# Learned estimates of DFT results (not first-principles results)

* Bi2Te2Se (C2), (30-2) surface: ML-r2SCAN+D4 E_vac − E_VBM 5.2 eV
* As1 Ca1 La1 S1 (R3m), (01-11) facet: ML-r2SCAN E_vac − E_VBM 4.0 eV